# Machine-learning estimates for real and hypothetical materials

When Nb3Sb on Ga2AsP(001) is calculated with ML-r²SCAN, the interfacial energy σ is 0.63 J m-2.

We ran ML-r²SCAN on Sm16Cr31AlSi32 in I-42m and found that its compression modulus is 97 GPa.

When Dy₂MnSi in Pmma is calculated with ML-r²SCAN (remark: 4f levels left out), the estimated band-gap energy is 0.00 eV.

When a CoAl(110)/Li₂O(111) stack is calculated with ML-r²SCAN+rVV10 (remark: this method failed a lab check), the work of separation is 0.55 J m-2.

When a (101)-oriented surface of SrSnO₂ in P2₁/m (from the bulk band edges) is calculated with ML-r²SCAN, the E_vac − E_VBM is 4.33 eV.

We ran ML-HSE06 on a fluorine atom occupying an oxygen lattice site in ZnC₂O₄ in P2₁/c (remark: further charges may be stable) and found that its (+/0) defect level above the top of the valence band is 3.31 eV.

We ran ML-r²SCAN on BaGe on AlN(000-1) and found that its interfacial energy σ is 1.75 J m-2.

When YNiSn₃ in Cmmm is calculated with ML-r²SCAN, the E_f is -0.46 eV/atom.

When Hf₃CuSb₂ in P2₁/m is calculated with ML-r²SCAN, the E_f is -0.46 eV/atom.

We ran ML-r²SCAN on a (10-10)-oriented surface of CaNiSn in P-62m and found that its γ_surf is 1.01 J m-2.

When a (001)-oriented surface of NbMoGe in I4/mmm is calculated with ML-PBEsol, the γ_surf is 1.66 J m-2.

We ran ML-r²SCAN on a (001)-oriented surface of Th₃Ti₂N₆ in I4/mmm and found that its work function φ is 2.16 eV.

When non-crystalline S₁₃Sb₇Se₆₈Sn₁₂ is calculated with ML-r²SCAN+rVV10 (remark: a learned potential made the glass), the formation energy per atom is -0.10 eV/atom.

When FeAl₂Cl₈ in C2/m is calculated with ML-r²SCAN+U, the estimated band-gap energy is 3.22 eV.

We ran ML-r²SCAN on RbTlIrF6 in I-4 and found that its electron band mass is 29 m_0.

When a copper-on-thallium antisite in Tl₂Cu₂ZrS₄ in C2/m (in the growth that favours it most) is calculated with ML-r²SCAN with HSE06 band edges (remark: further charges may be stable), the defect formation energy E^f for a mid-gap Fermi level is 0.66 eV.